| compound | symmetry | system | functional | ionization potential [eV] |
|---|---|---|---|---|
| (110)-oriented Bi₁₄P₄S₂₄O₇ surface | Pnn2, #34 | from the bulk band edges | ML-HSE06 | 6.27 |